compound	method	remark	separation work [J/m²]
Ti<sub>2</sub>C(100) deposited on LuVO<sub>4</sub>(110)	ML-r2SCAN+rVV10	this method failed a lab check	2.24
K<sub>2</sub>PdCl<sub>6</sub>(100) deposited on Bi<sub>2</sub>Al<sub>4</sub>O<sub>9</sub>(010)	ML-r2SCAN+rVV10	this method failed a lab check	0.21
Bi<sub>2</sub>O<sub>3</sub>(010) deposited on NiF<sub>2</sub>(110), fit 2	ML-r2SCAN+rVV10	this method failed a lab check	0.77
C2/m Pt3Si(110) on I41/a ZrGeO4(001)	ML-r2SCAN+rVV10	this method failed a lab check	1.17
As<sub>2</sub>Te<sub>3</sub>(001) deposited on Nb<sub>3</sub>S<sub>4</sub>(10-10)	ML-r2SCAN+rVV10	this method failed a lab check	1.14
F-43m ZnSe(110) on I4/mmm BaO2(001)	ML-r2SCAN+rVV10	this method failed a lab check	0.32
Mo(111) deposited on BiInO<sub>3</sub>(100), fit 3	ML-r2SCAN+rVV10	this method failed a lab check	2.71
Nb<sub>4</sub>AlC<sub>3</sub>(0001) deposited on LaYO<sub>3</sub>(001)	ML-r2SCAN+rVV10	this method failed a lab check	2.11
TaIr<sub>3</sub>(110) deposited on NaInSe<sub>2</sub>(11-20), fit 2	ML-r2SCAN+rVV10	this method failed a lab check	2.56
Ni<sub>3</sub>Sn<sub>4</sub>(100) deposited on SiS<sub>2</sub>(100)	ML-r2SCAN+rVV10	this method failed a lab check	0.71
Ta(110) deposited on Bi<sub>2</sub>GeO<sub>5</sub>(100), fit 2	ML-r2SCAN+rVV10	this method failed a lab check	4.27
Ar(111) deposited on Sr<sub>3</sub>SiO(010), fit 3	ML-r2SCAN+rVV10	this method failed a lab check	0.23
Al(100) deposited on MoC(10-10)	ML-r2SCAN+rVV10	this method failed a lab check	4.01
Ru<sub>4</sub>Si<sub>3</sub>(001) deposited on Ni<sub>3</sub>Sn<sub>4</sub>(001)	ML-r2SCAN+rVV10	this method failed a lab check	2.89
P4/nmm ThOS(001) on Fm-3m RbF(100)	ML-r2SCAN+rVV10	this method failed a lab check	0.23
SrO(100) deposited on CuInSe<sub>2</sub>(110)	ML-r2SCAN+rVV10	this method failed a lab check	0.62
BiSe<sub>2</sub>(100) deposited on SrSb<sub>2</sub>O<sub>6</sub>(10-11)	ML-r2SCAN+rVV10	this method failed a lab check	0.73
cubic CuI(110) deposited on CdZnTe<sub>2</sub>(001) [zincblende (100)]	ML-r2SCAN+rVV10	this method failed a lab check	0.33
F-43m SiC(110) on Pm-3m BaSnO3(110)	ML-r2SCAN+rVV10	this method failed a lab check	2.90
Ir(100) deposited on MoN(11-20)	ML-r2SCAN+rVV10	this method failed a lab check	4.96
hexagonal GaN(10-10) deposited on MgI<sub>2</sub>(0001), fit 2	ML-r2SCAN+rVV10	this method failed a lab check	0.31
P63/mmc Ta4AlC3(0001) on P63/mmc BN(0001)	ML-r2SCAN+rVV10	this method failed a lab check	0.64
Na(110) deposited on CaAg(001)	ML-r2SCAN+rVV10	this method failed a lab check	0.83
hexagonal MoS<sub>2</sub>(0001) deposited on cubic GaN(110)	ML-r2SCAN+rVV10	this method failed a lab check	0.41